Rough figures, taken from calculations and perturbed at random.

With approximate r²SCAN+rVV10 with HSE06 band edges, the conduction band offset ΔEc (positive if lower in GeSb2Te4) for an orthorhombic Sn2S3(001)/rhombohedral GeSb2Te4(0001) junction is about 0.49 eV.
The table lists the approximate DFT-r2SCAN three-dimensional diffusion barrier (upper limit) for vacancy-mediated palladium diffusion on the titanium sublattice in hcp titanium (P6_3/mmc) as about 1.19 eV.
For a system consisting of N_i diffusion in Si (elemental silicon) (singly negative), the approximate DFT-r2SCAN three-dimensional migration energy is 0.67 eV.
The ΔΦBn that approximate r²SCAN (Ansatz, on VASP's structure, k points: 4) assigns to the As_Si defect at film site 3 of Si/a-Y0.33Si0.67 interface sample 4 (coordination environment: 3 Y, 3 Si) is 0.11 eV.
Within the approximate r²SCAN with HSE06 band edges approximation, the ΦBp for CoGa3 on CdS(0001) (remark: this method failed its lab check) takes the value 1.82 eV.
For a system consisting of the B-on-Ga or B-on-In substitutional defect at the interface of In0.5Ga0.5As on (001) InP (1.43 x 10^14 cm^-2), the approximate DFT-r2SCAN partition energy E_part (in In0.5Ga0.5As − in InP) is about 0.17 eV.
The predicted trap level Et − Ev (2-/0) for a complex of interstitial fluorine and a scandium-for-silicon substitution (F_i–Sc_Si) in 4H-carborundum, using approximate DFT-HSE06, is 1.48 eV.
Applied to the interface of Si0.875Ge0.0625Sn0.0625 with Si0.34375Ge0.65625 grown on Si0.40625Ge0.59375(001), approximate HSE06 with spin–orbit coupling gives the valence band offset ΔEv (positive if lower in Si0.34375Ge0.65625) as about -0.21 eV.
